{"formula": "cesium uranyl tetrachloride(20-1) surface", "sg": "C2/m", "xc": "ML-RPBE", "NH3 adsorption energy (RPBE) [eV]": -0.48}
{"formula": "barium borate(100) surface", "sg": "Aea2", "xc": "ML-RPBE", "OH adsorption energy (RPBE) [eV]": 1.82}
{"formula": "Y3RuSb4(110) surface", "sg": "Pbcm", "xc": "ML-DFT (r2SCAN)", "hydrogen adsorption energy calculated with the r²SCAN functional [eV]": -0.66}
{"formula": "SrCa3SnSi(0001) surface", "sg": "R-3m", "xc": "an ML model of the study of adsorption in HSE06+D4 (starting from r2SCAN's structures)", "sulfur adsorption energy E_ads at the HSE06-D4 level [eV]": -1.91}
{"formula": "TiLiSn(210) surface", "sg": "Pnma", "xc": "an ML model of the study of adsorption in HSE06+D4 (starting from r2SCAN's structures)", "oxygen adsorption energy E_ads at the HSE06-D4 level [eV]": -2.51}
{"formula": "Hf6C5(2-1-14) surface", "sg": "P3112", "xc": "ML-RPBE", "hydrogen adsorption energy calculated with the RPBE functional [eV]": -0.75}
{"formula": "Ba4AsSe3(100) surface", "sg": "Pm-3m", "xc": "ML-DFT (r2SCAN)", "hydrogen adsorption energy calculated with the r²SCAN functional [eV]": -0.69}
{"formula": "Pd2HgAl(001) surface", "sg": "P4/mmm", "xc": "ML-BEEF-vdW, on RPBE's structures", "CO adsorption energy (BEEF-vdW) [eV]": -0.11}
{"formula": "SrGa2CuSn(001) surface", "sg": "P-421m", "xc": "an ML model of the study of adsorption in HSE06+D4 (starting from r2SCAN's structures)", "adsorption energy E_ads of CO calculated using HSE06 with the D4 dispersion correction [eV]": -0.87}
{"formula": "Mg2SnGeN4(01-15) surface", "sg": "R-3m", "xc": "ML-RPBE", "oxygen adsorption energy calculated with the RPBE functional [eV]": 1.08}
{"formula": "MnCr2B4(112) surface", "sg": "Immm", "xc": "an ML model of the study of adsorption in HSE06+D4 (starting from r2SCAN's structures)", "fluorine adsorption energy E_ads at the HSE06-D4 level [eV]": -0.86}
{"formula": "La4DyLu3Cl8O8(001) surface", "sg": "P-1", "xc": "an ML model of the study of adsorption in HSE06+D4 (starting from r2SCAN's structures)", "adsorption energy E_ads of H2O calculated using HSE06 with the D4 dispersion correction [eV]": -0.78}
{"formula": "In7RhO12(110) surface", "sg": "P-1", "xc": "an ML model of the study of adsorption in HSE06+D4 (starting from r2SCAN's structures)", "hydrogen adsorption energy E_ads at the HSE06-D4 level [eV]": -1.03}
{"formula": "Sc4SiN2S", "sg": "P-6m2", "case": "(10-10) surface", "xc": "ML-DFT (r2SCAN)", "hydrogen adsorption energy calculated with the r²SCAN functional [eV]": -0.47}
{"formula": "InBiO3(10-14) surface", "sg": "R-3c", "xc": "an ML model of the study of adsorption in HSE06 (starting from r2SCAN's structures)", "energy of hydrogen adsorption with the Heyd–Scuseria–Ernzerhof (HSE06) functional [eV]": -0.02}
{"formula": "Mo2NiGa2(100) surface", "sg": "Immm", "xc": "an ML model of the study of adsorption in HSE06+D4 (starting from r2SCAN's structures)", "adsorption energy E_ads of OH calculated using HSE06 with the D4 dispersion correction [eV]": -0.96}
{"formula": "NdRh2Hf2(118) surface", "sg": "I4/mmm", "xc": "ML-DFT (r2SCAN)", "hydrogen adsorption energy calculated with the r²SCAN functional [eV]": -0.94}
{"formula": "Be3Cr2Si3O(21-30) surface", "sg": "P63/mcm", "xc": "ML-RPBE", "oxygen adsorption energy calculated with the RPBE functional [eV]": -1.37}
{"formula": "MnFe2InC(110) surface", "sg": "P4/mmm", "xc": "an ML model of the study of adsorption in HSE06 (starting from r2SCAN's structures)", "E_ads of N2 (HSE06) [eV]": -0.60}
{"formula": "La3SbP2", "sg": "Immm", "case": "(011) surface", "xc": "ML-DFT (r2SCAN)", "oxygen adsorption energy calculated with the r²SCAN functional [eV]": -1.21}
{"formula": "La8Pt3Te", "sg": "R-3m", "case": "(0001) surface", "xc": "ML-RPBE", "CH3 adsorption energy (RPBE) [eV]": 0.37}
{"formula": "Rh6SnBi(111) surface", "sg": "Fm-3m", "xc": "ML-RPBE", "oxygen adsorption energy calculated with the RPBE functional [eV]": 0.82}
{"formula": "TaY2B4(013) surface", "sg": "Immm", "xc": "ML-RPBE", "sulfur adsorption energy calculated with the RPBE functional [eV]": -3.20}
{"formula": "Mo3Ir5(221) surface", "sg": "Cmmm", "xc": "ML-RPBE", "hydrogen adsorption energy calculated with the RPBE functional [eV]": -0.56}
{"formula": "Sc4RuCu(221) surface", "sg": "P4/mmm", "xc": "an ML model of the study of adsorption in HSE06+D4 (starting from r2SCAN+rVV10's structures)", "sulfur adsorption energy E_ads at the HSE06-D4 level [eV]": -3.88}
{"formula": "Al4Zn2Ga2Cu27Pd", "sg": "P4/mmm", "case": "(113) surface", "xc": "ML-RPBE", "nitrogen adsorption energy calculated with the RPBE functional [eV]": 0.68}
{"formula": "Mo4C3(20-1) surface", "sg": "C2/m", "xc": "ML-RPBE", "nitrogen adsorption energy calculated with the RPBE functional [eV]": -0.56}
{"formula": "Mn5Al7(001) surface", "sg": "C2/m", "xc": "ML-RPBE", "CO adsorption energy (RPBE) [eV]": -0.98}
{"formula": "BaAuAs", "sg": "P63/mmc", "case": "(10-12) surface", "xc": "an ML model of the study of adsorption in HSE06+D4 (starting from r2SCAN's structures)", "adsorption energy E_ads of CO calculated using HSE06 with the D4 dispersion correction [eV]": -0.76}
{"formula": "V2Pd3Zn(001) surface", "sg": "P4/mmm", "xc": "ML-RPBE", "CH3 adsorption energy (RPBE) [eV]": 0.91}
{"formula": "ScIr8(301) surface", "sg": "I4/mmm", "xc": "ML-DFT (r2SCAN)", "carbon adsorption energy calculated with the r²SCAN functional [eV]": 1.03}
{"formula": "Sr2Ca3EuNi12(110) surface", "sg": "F-43m", "xc": "ML-RPBE", "nitrogen adsorption energy calculated with the RPBE functional [eV]": -1.08}